# Properties predicted by machine learning (not calculations)

With ML-r²SCAN+rVV10, we obtain for Hf(0001) on a rock salt-structured VC(110) substrate (remark: this method failed a lab check) a work of separation of 5.55 J/m². Calculations on Ca8Ag2Y (Cm) with ML-DFT (r2SCAN) yield a formation energy of -0.06 eV/atom.